compound  space group  method  Im ε_inter at ħω = 1.5 eV
La2AgIn3Al4  P-4m2  ML-r2SCAN meta-GGA  32.5
AuTeSe  C2/m  ML-r2SCAN+rVV10  28.2
Th7Zn7Fe5Ni6Ir8  P6_3/mmc  ML-r2SCAN meta-GGA  33.9
Zr2Al5CoIr3  C2  ML-r2SCAN meta-GGA  23.9
ScNi2Si2  P4/nmm  ML-r2SCAN meta-GGA  14.8
Mn2Ga3Fe3SiRu3  R3m  ML-r2SCAN meta-GGA  28.6
LaOs2AuSi  Cmmm  ML-r2SCAN meta-GGA  22.9
CeNi2Zn  Pmma  ML-r2SCAN meta-GGA  29.2
Mg7Ga2  P-31m  ML-r2SCAN meta-GGA  34.0
Sc6SbRh3Pb2  C2/m  ML-r2SCAN+rVV10  17.2
V4Zn3Rh  P4/mmm  ML-r2SCAN meta-GGA  32.1
LaMg2Ga2  I4/mmm  ML-r2SCAN meta-GGA  27.5